Estimates, from a fitted model

Columns: ML-estimated C_11 [GPa]; ML-estimated formation enthalpy [eV atom⁻¹]; ML-estimated thermal conductivity [W m⁻¹ K⁻¹]
FeW: 380 0.05 17.0
LiO3Cl: 52 -0.78 1.71
KP4Cl13: 13 -0.96 0.91
GeO: 90 -1.41 6.4
TmGa2Rh2C: 250 -0.66 13.7
ordered Na0.5Cs0.5Br (Fm-3m, no. 225): 33 -1.98 0.78
BaNi2: 90 -0.06 11.0
InSnI7: 19 -0.50 0.485